crystal; symmetry; system; functional; work function [eV]
V-Cr-Ga compound V6CrGa; R-3m, no. 166; (11-20) slab; ML-r2SCAN; 4.60
Bi-Pd-Pt-Au compound BiPd2Pt3Au2; P2, no. 3; (1 1 0) slab; ML-r2SCAN+rVV10; 4.97